Estimated by a model fitted to DFT

Task: estimate the surrogate DFT-HSE06 result for Ta on Hf's site next to interstitial Fe in monoclinic HfO2 (P21/c) (remark: shallow levels aren't counted).
Answer: transition level below conduction band (+4/+3) 4.16 eV

Task: estimate the ML-DFT-HSE06 result for a W-for-Al substitution paired with an O interstitial (W_Al–O_i) in alpha-Al2O3.
Answer: binding energy (positive if they attract) (W_Al(+1) + O_i(-1) → W_Al–O_i(0)) 2.72 eV

Task: estimate the ML-estimated DFT-HSE06 result for Au on Ge's site next to interstitial Cu in diamond-cubic Ge (Fd-3m) (remark: shallow levels aren't counted).
Answer: transition level above valence band (0/-1) 0.45 eV

Q: What does ML-estimated DFT-HSE06 give for a F-for-P substitution paired with a F-for-P substitution (F_P–F_P) in zinc-blende GaP?
A: The binding energy (positive if they attract) (F_P(0) + F_P(0) → F_P–F_P(0)) is 1.22 eV.

Task: estimate the ML-DFT-HSE06 result for an I-for-Se substitution paired with a Sb-for-W substitution (I_Se–Sb_W) in 2H-WSe2.
Answer: binding energy (positive if they attract) (I_Se(+1) + Sb_W(-1) → I_Se–Sb_W(0)) 0.42 eV

Task: estimate the ML-DFT-r2SCAN result for diffusion of the Sr_C-V_C complex in 4H-SiC (2+ charge state).
Answer: migration barrier 4.72 eV

Q: What does ML-DFT-HSE06 give for Ca on Ga's site next to interstitial N in wurtzite GaN (P63mc)?
A: The binding energy (positive if they attract) (Ca_Ga(0) + N_i(+2) → Ca_Ga–N_i(+2)) is 1.92 eV.

Task: estimate the surrogate DFT-HSE06 result for interstitial N paired with interstitial vanadium in zinc-blende GaAs (F-43m, No. 216).
Answer: binding energy (positive if they attract) (N_i(0) + vanadium_i(+1) → N_i–vanadium_i(+1)) 1.38 eV

Q: What does ML-DFT-HSE06 give for an Ag-for-Si substitution paired with a Se-for-O substitution (Ag_Si–Se_O) in quartz (SiO2) (P3221, No. 154) (remark: shallow levels aren't counted)?
A: The transition level below conduction band (+1/-1) is 5.37 eV.

Task: estimate the estimated DFT-HSE06 result for a vacancy of Ga next to a vacancy of Ga in β-Ga2O3 (C2/m) (remark: shallow levels aren't counted).
Answer: transition level above valence band (-3/-4) 2.5 eV

Q: What does ML-predicted DFT-HSE06 give for a Ge-for-Si substitution paired with a Zr-for-Si substitution (Ge_Si–Zr_Si) in β-Si3N4 (P63/m, No. 176)?
A: The binding energy (positive if they attract) (Ge_Si(0) + Zr_Si(0) → Ge_Si–Zr_Si(0)) is -0.05 eV.

Q: What does ML-predicted DFT-HSE06 give for a substitutional Ag dopant paired with interstitial F (Ag_Si–F_i) in diamond cubic Si?
A: The binding energy (positive if they attract) (Ag_Si(0) + F_i(-1) → Ag_Si–F_i(-1)) is 1.09 eV.

Task: estimate the estimated DFT-r2SCAN result for diffusion of the Se_O-V_O complex in α-quartz GeO2 (neutral charge state).
Answer: migration barrier 3.47 eV

Q: What does estimated DFT-HSE06 give for Au migration by the interstitial mechanism in YF3 (Pnma) (orthorhombic, charge -1)?
A: The migration barrier is 0.9 eV.

Q: What does estimated DFT-r2SCAN give for diffusion of the Ti_Zn-V_Zn complex in zinc-blende ZnSe (neutral charge state)?
A: The migration barrier is 1.55 eV.

Task: estimate the ML-predicted DFT-HSE06 result for an Al-for-Sc substitution paired with a Sc monovacancy (Al_Sc–V_Sc) in cubic Sc2O3.
Answer: binding energy (positive if they attract) (Al_Sc(0) + v_Sc(0) → Al_Sc–v_Sc(0)) 0.61 eV

Q: What does surrogate DFT-r2SCAN give for diffusion of interstitial Ti in ordered zinc-blende InGaAs2 (3+ charge state)?
A: The migration barrier is 1.23 eV.

Q: What does estimated DFT-HSE06 give for F on O's site next to interstitial C in wurtzite ZnO (P63mc)?
A: The binding energy (positive if they attract) (F_O(+1) + C_i(+1) → F_O–C_i(+2)) is -0.49 eV.

Task: estimate the estimated DFT-HSE06 result for a Na-for-Ti substitution paired with a Zr-for-Sr substitution (Na_Ti–Zr_Sr) in tetragonal SrTiO3 (I4/mcm, No. 140) (remark: shallow levels aren't counted).
Answer: transition level below conduction band (-1/-2) 0 eV

Task: estimate the estimated DFT-r2SCAN result for diffusion of the In_Nb-V_Nb complex in bcc Nb.
Answer: migration barrier 1.09 eV

Q: What does ML-predicted DFT-HSE06 give for a substitutional F dopant paired with a C vacancy (F_C–V_C) in C (Fd-3m, No. 227)?
A: The binding energy (positive if they attract) (Fermi level at the valence band's top) is 4.11 eV.

Task: estimate the surrogate DFT-HSE06 result for a Re-for-Zn substitution paired with interstitial Cr (Re_Zn–Cr_i) in ZnTe (F-43m, No. 216).
Answer: binding energy (positive if they attract) (Re_Zn(+1) + Cr_i(+1) → Re_Zn–Cr_i(+2)) -0.01 eV

Task: estimate the ML-DFT-HSE06 result for a S-for-O substitution paired with an O interstitial (S_O–O_i) in HfSiO4 (I41/amd, No. 141).
Answer: binding energy (positive if they attract) (S_O(0) + O_i(-2) → S_O–O_i(-2)) 0.67 eV

Task: estimate the surrogate DFT-HSE06 result for a Hf-for-B substitution paired with interstitial Co (Hf_B–Co_i) in c-BN.
Answer: binding energy (positive if they attract) (between neutral defects) 2.05 eV